B2 Ni8 Pt1 (001) (P-42m); ML-BEEF-vdW, on RPBE's structures; BEEF-vdW oxygen adsorption energy E_ads 0.1 eV
TaNi2Ga/c-BN(001); ML-r²SCAN with HSE06 band edges (remark: this method failed a lab check); φBn 3.1 eV
Al7 La3 Rh2 (R-3m); ML-r2SCAN meta-GGA; shear elastic modulus 52 GPa
amorphous Sc62Mg38 oxide; ML-r²SCAN with HSE06's shift (remark: a learned potential made the glass; this method failed a lab check); estimated Eg (Tauc) 5.4 eV